Estimates for ideal, clean interfaces

the interface between CuAu(101) and Al-ended aluminium diboride-structured AlB2(0001) was studied in ML-predicted r2SCAN+rVV10 (remark: this method has passed no lab check, and failed one on pairs that react), where its ideal work of separation (W_sep) equals 2.88 J m-2.
orthorhombic PtSi(011) on top of tetragonal Sn(110) was studied in ML-predicted r2SCAN+rVV10, where its separation work equals 1.54 J m-2.